Machine-learning estimates, not calculations

SiC, interstitial Re atoms, q = +2, 4H
functional: ML-estimated r2SCAN
migration barrier: 2.48 eV

quartz-type GeO2, interstitial Sb [+5]
functional: ML-estimated HSE06
migration barrier: 1.66 eV